# Learned estimates of DFT results for possibly hypothetical materials

Formula; Functional; Remark; Conduction band lineup (second layer measured from the first layer) [eV]
β-AlGaO3/β-Al0.5In0.25Ga1.25O3 on β-In0.25Ga1.75O3(010); an ML model of a dielectric-dependent hybrid+SOC; this method failed a lab check; -0.8
SrSnO3/KTaO3 on BiScO3(001); an ML model of a dielectric-dependent hybrid+SOC; this method failed a lab check; -0.2
La0.5Bi0.5GaO3/NaSbO3 on NdGaO3(001); an ML model of a dielectric-dependent hybrid+SOC; this method failed a lab check; -2.1
BaZr0.75Ti0.25O3/K0.5Ag0.5TaO3 on SrSnO3(001); an ML model of a dielectric-dependent hybrid+SOC; this method failed a lab check; -0.4
PbHfO3/LaIn0.5Lu0.5O3 on PbHfO3(001); an ML model of a dielectric-dependent hybrid+SOC; this method failed a lab check; 2.0
LaAl0.75Sc0.25O3/Ba0.5Sr0.5Ti0.25Ge0.75O3 on NdGaO3(001); an ML model of a dielectric-dependent hybrid+SOC; this method failed a lab check; -2.1
β-Al0.75In0.25GaO3/β-Al1.25In0.25Ga0.5O3 on β-Al0.25Ga1.75O3(001); an ML model of a dielectric-dependent hybrid+SOC; this method failed a lab check; 0.2
KTa0.5Sb0.5O3/Ba0.5Sr0.5TiO3 on SrTiO3(001); an ML model of a dielectric-dependent hybrid+SOC; this method failed a lab check; -1.3
KTaO3/AgNbO3 on SrHfO3(001); an ML model of a dielectric-dependent hybrid+SOC; this method failed a lab check; -0.6
SrTi0.75Ge0.25O3/NaNbO3 on NaSbO3(001); an ML model of a dielectric-dependent hybrid+SOC; this method failed a lab check; -0.5
β-AlGaO3/β-Al1.5Ga0.5O3 on β-Ga2O3(001); an ML model of a dielectric-dependent hybrid+SOC; this method failed a lab check; 0.4
KTa0.5Sb0.5O3/PbHfO3 on KTaO3(001); an ML model of a dielectric-dependent hybrid+SOC; this method failed a lab check; -0.7
PbTiO3/PbHf0.5Ge0.5O3 on AgTa0.25Nb0.75O3(001); an ML model of a dielectric-dependent hybrid+SOC; this method failed a lab check; 0.5
β-Al1.25Ga0.75O3/β-Al1.25In0.5Ga0.25O3 on β-Al1.5In0.25Ga0.25O3(−201); an ML model of a dielectric-dependent hybrid+SOC; this method failed a lab check; -0.5
KTaO3/LaAl0.25Sc0.75O3 on La0.5Y0.5Sc0.5Lu0.5O3(001); an ML model of a dielectric-dependent hybrid+SOC; this method failed a lab check; 2.6
β-AlIn0.5Ga0.5O3/β-Al0.75Ga1.25O3 on β-Al0.5Ga1.5O3(010); an ML model of a dielectric-dependent hybrid+SOC; this method failed a lab check; 0.8
β-Al0.75In0.25GaO3/β-Al0.75Ga1.25O3 on β-Al0.5Ga1.5O3(001); an ML model of a dielectric-dependent hybrid+SOC; this method failed a lab check; 0.2
NaSbO3/CaTiO3 on Ba0.5Sr0.5TiO3(001); an ML model of a dielectric-dependent hybrid+SOC; this method failed a lab check; 1.5
LaAlO3/Ba0.5Sr0.5TiO3 on CaTiO3(001); an ML model of a dielectric-dependent hybrid+SOC; this method failed a lab check; -2.0
β-Al0.25In0.5Ga1.25O3/β-Al1.5Ga0.5O3 on β-AlIn0.25Ga0.75O3(−201); an ML model of a dielectric-dependent hybrid+SOC; this method failed a lab check; 1.3
β-Ga2O3/β-Al1.25In0.5Ga0.25O3 on β-Al1.5In0.5O3(010); an ML model of a dielectric-dependent hybrid+SOC; this method failed a lab check; 0.4
β-Al0.75Ga1.25O3/β-AlIn0.5Ga0.5O3 on β-Ga2O3(−201); an ML model of a dielectric-dependent hybrid+SOC; this method failed a lab check; -0.3
SrSnO3/BiAl0.25Y0.75O3 on AgTaO3(001); an ML model of a dielectric-dependent hybrid+SOC; this method failed a lab check; 0.8
Ba0.5Pb0.5SnO3/SrZr0.75Hf0.25O3 on AgSbO3(001); an ML model of a dielectric-dependent hybrid+SOC; this method failed a lab check; 2.2
CaSnO3/KNb0.25Sb0.75O3 on KNbO3(001); an ML model of a dielectric-dependent hybrid+SOC; this method failed a lab check; -1.5
β-In0.5Ga1.5O3/β-Al1.5Ga0.5O3 on β-In0.25Ga1.75O3(010); an ML model of a dielectric-dependent hybrid+SOC; this method failed a lab check; 1.8
NaNbO3/Ba0.5Pb0.5Sn0.25Ti0.75O3 on SrTiO3(001); an ML model of a dielectric-dependent hybrid+SOC; this method failed a lab check; 0.2
K0.5Na0.5TaO3/CaHfO3 on LSAT(001); an ML model of a dielectric-dependent hybrid+SOC; this method failed a lab check; 2.7
CaTiO3/K0.5Na0.5TaO3 on BiInO3(001); an ML model of a dielectric-dependent hybrid+SOC; this method failed a lab check; 0.0
PbTiO3/AgTaO3 on NdGaO3(001); an ML model of a dielectric-dependent hybrid+SOC; this method failed a lab check; 0.3
AgTaO3/La0.5Bi0.5Al0.25Sc0.75O3 on Ba0.5Sr0.5HfO3(001); an ML model of a dielectric-dependent hybrid+SOC; this method failed a lab check; 0.6
β-Al1.5In0.5O3/β-AlIn0.5Ga0.5O3 on β-Ga2O3(−201); an ML model of a dielectric-dependent hybrid+SOC; this method failed a lab check; -0.7